# Properties predicted by machine learning (not first-principles results)

A neutral palladium vacancy in In₆PdRh₅ (Cmmm) (Pd-rich conditions) was studied in ML-r²SCAN, where its defect formation energy equals 0.8 eV.
Within ML-HSE06+SOC, Ga₀.₁₈₇₅Al₀.₈₁₂₅Sb/GaSb, (001) orientation, at the in-plane lattice constant of InAs (remark: this method failed a lab check) is found to have an electron barrier from Al₀.₈₁₂₅Ga₀.₁₈₇₅Sb into GaSb of -0.4 eV.
MoSi₂N₄ monolayer/Ti₃C₂Cl₂ was studied in ML-r2SCAN+rVV10, where its work per unit area to rigidly separate the interface equals 0.3 J m-2.
a Si channel with an a-P₀.₈Co₀.₂O₂.₂ dielectric was studied in ML-r2SCAN with hybrid band edges (remark: a learned potential made the glass; this method failed a lab check), where its conduction-edge offset (P₀.₈Co₀.₂O₂.₂ minus Si) equals 3.2 eV.